ML-r2SCAN predicts that BiGa31O48 (No. 1) has a mh* of 7.8 m_e.

ML-r2SCAN gives La2RhZnIn (No. 11) an estimated electronic band gap of 0.00 eV.

ML-r2SCAN predicts that FeCo2InC (No. 123) has a plasma frequency of 2.46 eV.

ML-r2SCAN on a learned potential's paths predicts that N vacancy (V_N) diffusion in Ti2N (No. 141) (path: the easiest) has a migration barrier of 3.24 eV.

ML-r2SCAN+rVV10 predicts that Mg2SeS (C2) has a shear modulus μ of 18.0 GPa.

ML-r2SCAN+rVV10 with HSE06 band edges predicts that the ML GaSe/RuO2(110) interface (remark: this method failed a lab check) has an Ec − EF at the interface of 2.09 eV.

an ML model of a learned potential gives As45Ge11Sb10Se34 glass a mass density ρm of 4.63 g/cc.

ML-HSE06 + spin-orbit coupling predicts that In0.5Ga0.5Sb/In0.5Ga0.5As on InAs(001) (remark: this method failed a lab check) has a conduction-band edge of In0.5Ga0.5As above that of In0.5Ga0.5Sb of -0.72 eV.

ML-r2SCAN predicts that GaBi5Sb3O14 (No. 2) has a formation energy from the elements of -1.39 eV atom⁻¹.

ML-r2SCAN with HSE06 band edges gives F on Se's site in Li8N2Se (I41md) (remark: further charges may be stable) a (+1/0) thermodynamic transition level above the valence band edge of 1.75 eV.

ML-r2SCAN+rVV10 predicts that C14H10BrNS (No. 2) has an electron band mass of 5.5 m_e.

ML-r2SCAN+U gives the (111) La6Mg2NiO13 surface (No. 47) (from the bulk band edges) an IP of 5.49 eV.

ML-r2SCAN predicts that the V2AlC/AlSb(001) interface has an energy per unit interface area of 1.28 J/m^2.

ML-r2SCAN gives W8Mo2Fe (No. 12) a plasma frequency of 4.19 eV.

ML-r2SCAN+rVV10 gives Sr6Mo2O (No. 164) a formation energy from the elements of -0.40 eV atom⁻¹.

ML-r2SCAN with HSE06's shift gives Si0.53Zr0.32Mg0.15OxNy glass (N/(N+O) = 0.05) (remark: a learned potential made the glass; this method failed a lab check) an estimated optical gap E_opt from Tauc extrapolation of 5.12 eV.

ML-r2SCAN predicts that the (010) BaLa4Y2AlAu4 surface (No. 8) has a surface energy per unit area of 0.87 J/m^2.

ML-HSE06 gives Si16H28Cl2Co4PdO2 (No. 2) an estimated electronic band gap of 2.01 eV.

ML-r2SCAN gives Nb2PbB3 (No. 65) a bulk modulus K of 114 GPa.

ML-r2SCAN gives an isolated Mn impurity in Sn (No. 227) an impurity solution energy relative to its pure element of 1.18 eV.

ML-r2SCAN+rVV10 with HSE06 band edges gives the fluorite-structured SrF2(111)/Sn(100) interface an Ec − EF at the interface of 3.61 eV.

ML-r2SCAN+U, with HSE06's ε∞ predicts that Sr4MnRuO8 (Cmmm) has a static εr of 19.5.

ML-r2SCAN predicts that the (130) Sr3C3Cl2 surface (No. 63) has an IP of 3.02 eV.

ML-r2SCAN predicts that Cu6Ag2Ti (No. 69) has a formation energy from the elements of 0.04 eV atom⁻¹.

ML-r2SCAN gives RhPdSb2 (No. 164) a plasma frequency of 6.04 eV.

ML-r2SCAN gives MgTi6Al8C3N11 (No. 160) a formation energy from the elements of -1.46 eV atom⁻¹.

ML-r2SCAN gives TiFeCo4Ge2 (No. 141) a shear modulus μ of 102 GPa.

ML-r2SCAN+rVV10 predicts that ordered Cu13Si1.2Sn0.8 (No. 2) has a shear modulus μ of 51 GPa.

ML-HSE06 gives a Sr vacancy (VSr) in SrYAuS3 (No. 186) (remark: further charges may be stable) an acceptor ionization energy (0/−1) of 0.13 eV.

ML-r2SCAN gives RbAcF4 (P4/mmm) a mh* of 5.1 m_e.

ML-HSE06 + spin-orbit coupling gives the In0.25Ga0.75As0.1875Sb0.8125–GaAs0.0625Sb0.9375 heterointerface, pseudomorphic on InAs(110) (remark: this method failed a lab check) a valence-band edge of In0.25Ga0.75As0.1875Sb0.8125 above that of GaAs0.0625Sb0.9375 of -0.02 eV.

ML-r2SCAN+rVV10 predicts that the lithium niobate-structured LiTaO3(10−10)/Cu(001) interface (remark: this method failed a lab check) has an interfacial work of separation of 0.98 J/m^2.